* amorphous Ge–P–Te–S (37 at.% Ge, 32 at.% P, 27 at.% Te and 4 at.% S): ML-r²SCAN+rVV10 (remark: a learned potential made the glass) tensile modulus 35 GPa
* Y$_{4}$CuO$_{7}$ (No. 12): ML-r2SCAN effective hole mass 1.0 m_0
* amorphous Si-B-O-N (cation ratio Si:B = 67:33, N/(N+O) = 0.39): ML-r²SCAN+rVV10 (remark: a learned potential made the glass) energy of formation -2.0 eV/atom
* antiferroelectric PZO, aluminum on the zirconium site (Al$_{\mathrm{Zr}}$), under the most favorable growth conditions for the defect: ML-r²SCAN with HSE06 band edges (remark: further charges may be stable) midgap formation energy 0.2 eV
* Dy2MgB8O16 (P21/c), neutral B vacancy, B-rich: ML-r2SCAN ΔE$_{f}$ 9.5 eV
* yttrium dihydride (YH$_{2}$) (No. 225): ML-r2SCAN ρ(300 K) 16 micro-ohm cm
* SrTi$_{0.5}$Hf$_{0.5}$O$_{3}$–KTaO$_{3}$ heterointerface on BiScO$_{3}$(001): an ML model of a dielectric-dependent hybrid+SOC (remark: this method failed a lab check) CBO (second layer − the first layer) -0.9 eV
* K$_{2}$Mg$_{3}$S$_{4}$ (No. 21): ML-r²SCAN+rVV10 low-frequency dielectric constant 8
* MoAu$_{3}$Si$_{8}$ (No. 123): ML-r2SCAN enthalpy of formation 0.1 eV/atom
* CsMgCd3As3 (Pmm2), at 300 K: ML-r2SCAN isotopically pure κ$_{ph}$ 0.9 W/m-K
* Tl₂UBr₆ (P1̄): ML-r²SCAN+rVV10 effective hole mass 11 m_0
* amorphous P$_{0.46}$Sr$_{0.25}$Te$_{0.23}$B$_{0.06}$O$_{x}$: ML-r²SCAN with HSE06's shift (remark: a learned potential made the glass; this method failed a lab check) estimated E$_{g}$ (Tauc) 4.4 eV
* Ti$_{4}$TaN$_{4}$ (No. 87): ML-r2SCAN plasma frequency 3.8 eV
* Cs$_{2}$MoO$_{2}$F$_{4}$ (No. 40): ML-r2SCAN effective hole mass 15 m_0
* NiPt (No. 227), neutral vacancy on the nickel sublattice (V$_{\mathrm{Ni}}$), under nickel-rich conditions: ML-r2SCAN ΔE$_{f}$ 1.1 eV
* Sr$_{3}$BP$_{3}$ (No. 123): ML-r2SCAN (remark: without LO-TO splitting) highest-frequency Γ mode without LO–TO splitting 1032 cm^-1
* Ca$_{3}$MgBi$_{2}$Br$_{2}$ (No. 9): ML-r2SCAN bulk modulus K 26 GPa
* Zr$_{7}$I$_{6}$Br$_{8}$ (No. 146): ML-r2SCAN estimated band gap E$_{g}$ 0.7 eV
* amorphous Ge39Si25Sb5Te18Se13: ML-r²SCAN+D3 (remark: a learned potential made the glass) estimated E$_{g}$ excluding tail states 1.2 eV
* C$_{18}$H$_{10}$Ca$_{2}$GaO$_{14}$ (No. 4): ML-r²SCAN+rVV10 estimated band gap E$_{g}$ 2.9 eV
* a-SiO$_{2}$/a-HfO$_{2}$ heterostructure with a ternary oxide interlayer of 50 cation% Li and 50 cation% Ho: ML-r2SCAN (remark: a learned potential made the glass; this method failed a lab check; the HfO2 is largely crystalline) V$_{th}$ shift -0.66 V
* LiCdSiNbO$_{6}$ (No. 7): ML-HSE06 optical dielectric constant 4.1
* monolayer PtSe2 on Cd(10-10): ML-r²SCAN+rVV10 with HSE06 band edges (remark: this method failed a lab check) Schottky barrier Φ$_{n}$ 0.7 eV
* Na$_{6}$Ta$_{3}$AlGeRhO$_{12}$ (No. 5): ML-r²SCAN+U estimated band gap E$_{g}$ 0.5 eV